glassy Se<sub>0.64</sub>Ge<sub>0.24</sub>Ga<sub>0.06</sub>S<sub>0.06</sub>
functional: ML-HSE06
remark: a learned potential made the glass
predicted band gap (tail states excluded): 2.28 eV

rhombohedral Na<sub>3</sub>Lu<sub>4</sub>YAg<sub>2</sub>O<sub>10</sub> in R-3m, V<sub>O</sub> (q = 0), under oxygen-rich conditions
functional: ML-r²SCAN
energy of formation: 4.91 eV

junction between Ba<sub>0.5</sub>Ca<sub>0.5</sub>HfO<sub>3</sub> and CaHfO<sub>3</sub> (substrate: BaZr<sub>0.75</sub>Ti<sub>0.25</sub>O<sub>3</sub>(001))
functional: an ML model of a dielectric-dependent hybrid+SOC
remark: this method failed a lab check
barrier height for electrons going from Ba<sub>0.5</sub>Ca<sub>0.5</sub>HfO<sub>3</sub> to CaHfO<sub>3</sub>: 0.56 eV

K2Li2FeO4 in P-1
functional: ML-r2SCAN+U
predicted bandgap: 1.29 eV

triclinic CdMgSi<sub>2</sub>P<sub>4</sub> in P-1
functional: ML-r²SCAN
conduction-band effective mass: 0.44 m0

orthorhombic Ti<sub>3</sub>Al<sub>4</sub>Ga<sub>2</sub>O<sub>15</sub> in Pnma, at a temperature of 300 K
functional: ML-r²SCAN
phonon thermal conductivity of the isotopically pure crystal: 7.2 W m-1 K-1

VNi<sub>3</sub>/Ge(001) stack
functional: ML-r²SCAN
interface energy E<sub>int</sub>: 0.74 J/m2

rhombohedral CrTiN<sub>2</sub> in R-3m
functional: ML-r²SCAN
shear modulus: 190 GPa

pyrochlore ytterbium stannate, at a temperature of 300 K
functional: ML-r²SCAN
phonon thermal conductivity of the isotopically pure crystal: 4.7 W m-1 K-1

Al2SbAs in P-4m2
functional: ML-GW (G₀W₀@HSE06)
predicted bandgap: 1.63 eV

junction between In<sub>0.0625</sub>Al<sub>0.9375</sub>P and GaAs<sub>0.75</sub>Sb<sub>0.25</sub> (substrate: GaAs(001))
functional: ML-HSE06+SOC
remark: this method failed a lab check
barrier height for electrons going from In<sub>0.0625</sub>Al<sub>0.9375</sub>P to GaAs<sub>0.75</sub>Sb<sub>0.25</sub>: 0.31 eV

monoclinic Mg<sub>6</sub>AlGaN<sub>6</sub> in Pc
functional: ML-r²SCAN
electronic part of the relative permittivity (ε<sub>el</sub>): 4.77

SrNb/amorphous Al<sub>2</sub>O<sub>3</sub> gate stack
functional: ML-r²SCAN
remark: a learned potential made the glass
work per unit area to separate the interface without relaxation: 2.36 J/m2

glassy S<sub>0.58</sub>Ge<sub>0.15</sub>Te<sub>0.15</sub>Sb<sub>0.12</sub>
functional: ML-r2SCAN+rVV10
remark: a learned potential made the glass
density: 3.62 g cm⁻³

junction between In<sub>0.125</sub>Al<sub>0.5</sub>Ga<sub>0.375</sub>Sb and Al<sub>0.25</sub>Ga<sub>0.75</sub>As<sub>0.25</sub>Sb<sub>0.75</sub> (substrate: InAs(001))
functional: ML-HSE06+SOC
remark: this method failed a lab check
barrier height for holes going from In<sub>0.125</sub>Al<sub>0.5</sub>Ga<sub>0.375</sub>Sb to Al<sub>0.25</sub>Ga<sub>0.75</sub>As<sub>0.25</sub>Sb<sub>0.75</sub>: 0.03 eV

orthorhombic PtGe(101)/tetragonal Cu<sub>2</sub>ZnGeSe<sub>4</sub>(101) Schottky contact
functional: ML-r2SCAN+rVV10 with HSE06 band edges
remark: this method failed a lab check
n-type barrier height: 0.20 eV

glassy silicon magnesium oxynitride (Si<sub>0.62</sub>Mg<sub>0.38</sub>O<sub>1.158</sub>N<sub>0.308</sub>)
functional: an ML model of a learned potential
density: 2.67 g cm⁻³

glassy strontium barium oxynitride (Sr<sub>0.5</sub>Ba<sub>0.5</sub>O<sub>0.4</sub>N<sub>0.4</sub>)
functional: ML-r2SCAN+rVV10
remark: a learned potential made the glass
formation energy per atom: -1.63 eV/atom

glassy aluminum lanthanum silicon oxynitride (Al<sub>0.46</sub>La<sub>0.31</sub>Si<sub>0.23</sub>O<sub>0.646</sub>N<sub>0.646</sub>)
functional: ML-r2SCAN with HSE06's shift
remark: a learned potential made the glass; this method failed a lab check
predicted optical band gap (Tauc): 4.05 eV

In0.1875Ga0.8125As0.5625P0.4375/AlAs on Al0.75Ga0.25As(110)
functional: ML-HSE06+SOC
remark: this method failed a lab check
barrier height for holes going from In<sub>0.1875</sub>Ga<sub>0.8125</sub>As<sub>0.5625</sub>P<sub>0.4375</sub> to AlAs: 0.41 eV

KLi3ZnCd2P2Se10 in I-4
functional: ML-r²SCAN
conduction-band effective mass: 0.75 m0

tetragonal Sc<sub>2</sub>GaCo<sub>13</sub>Ni<sub>2</sub> (111) surface in P-4m2
functional: ML-PBEsol
work function φ: 4.31 eV

monoclinic KTlRe<sub>2</sub>O<sub>8</sub> in P2<sub>1</sub>
functional: ML-r²SCAN
predicted bandgap: 3.95 eV

trigonal Tl<sub>4</sub>Zr<sub>3</sub>O<sub>8</sub> in P-3m1
functional: ML-r²SCAN
enthalpy of formation: -2.43 eV/atom

orthorhombic BaLaYC<sub>3</sub> in Pmn2<sub>1</sub>
functional: ML-r²SCAN
ħω_p: 1.61 eV

triclinic Ba<sub>7</sub>Ta<sub>2</sub>Nb<sub>2</sub>MoO<sub>20</sub> in P-1
functional: ML-r²SCAN
r2SCAN high-frequency relative permittivity: 4.56

ZrC(100)–MoS<sub>2</sub> monolayer interface
functional: ML-r2SCAN+rVV10 with HSE06 band edges
remark: this method failed a lab check
n-type barrier height: 0.17 eV

BiSiF7 in P21
functional: ML-r²SCAN
enthalpy of formation: -3.07 eV/atom

Au on AlN(0001)
functional: ML-r²SCAN
interface energy E<sub>int</sub>: 1.80 J/m2

K9LaTa3Sb5O24 in Cmce
functional: ML-r²SCAN
conduction-band effective mass: 0.88 m0

triclinic C<sub>12</sub>H<sub>12</sub>F<sub>3</sub>NO<sub>2</sub> in P-1
functional: ML-r2SCAN+rVV10
conduction-band effective mass: 7.2 m0

two-layer AgBiP<sub>2</sub>Se<sub>6</sub> slab
functional: ML-r2SCAN+rVV10
remark: this method failed a lab check
interfacial work of separation: 0.262 J/m2